We used a machine-learned model to estimate what the named method would give for every value below; these are not calculations or measurements. Some random noise has been added.

In this work, the work of separation after relaxation for Cd(0001) on B-terminated aluminium diboride-structured AlB2(0001) with a sheet density of 1.3e15 silicon atoms per cm² where the two meet (remark: this method has passed no lab check, and failed one on pairs that react) at the ML-predicted r2SCAN+rVV10 level is about 0.7 J m⁻².
In the case of Au(111) deposited over 6.1 nitrogen atoms per square nanometre on Ti-terminated tetragonal perovskite-structured PbTiO3(100) (remark: this method failed a lab check: a work of adhesion's change between two substrates), the work of separation (relaxed separated slabs minus the joined interface, per unit area, with the impurity on its preferred side) from ML-predicted r2SCAN+rVV10 is 0.2 J m⁻².
In the case of an interface holding an amount of sulfur equivalent to 0.41 ML between W(110) and Mn5Si3-structured Ti5Si3(10-10) (remark: this method has passed no lab check, and failed one on pairs that react), the film-substrate work of separation (including relaxation, with the impurity remaining on the surface where it is more stable) from ML-predicted r2SCAN+rVV10 is about 1.8 J m⁻².
In this work, the dopant segregation energy for the a-Al0.6Si0.4O1.7/Si(100) heterointerface hosting substitutional gallium on the Si site (remark: an idealized interface; a learned potential made the glass) at the ML-predicted r2SCAN level is 0.54 eV.
